ML-PBEsol gives AlScZr$_{7}$MgO$_{11}$ (P3m1) a predicted VBM–CBM gap of 0.00 eV. ML-r2SCAN+rVV10 predicts that CoNa₉Ge₆O₁₈ (R3c) has a predicted VBM–CBM gap of 2.18 eV. ML-r2SCAN+U predicts that Zn$_{2}$Sr$_{4}$S$_{7}$ (C2/m) has a predicted VBM–CBM gap of 1.63 eV. ML-r2SCAN gives SrBaRb$_{2}$Cl$_{6}$ (P2$_{1}$/c) a predicted VBM–CBM gap of 6.03 eV. ML-r2SCAN+U+rVV10 gives MnNa$_{2}$F$_{5}$ (P2$_{1}$/c) a predicted VBM–CBM gap of 2.24 eV. ML-r2SCAN+rVV10 gives RaAsTe$_{2}$ (P2$_{1}$/c) a predicted VBM–CBM gap of 0.89 eV. ML-r2SCAN gives TiGaHf₂ (C2/m) a predicted VBM–CBM gap of 0.00 eV. ML-r2SCAN predicts that Sr$_{12}$Ba$_{3}$Br (Pn$\bar{3}$m) has a predicted VBM–CBM gap of 0.00 eV.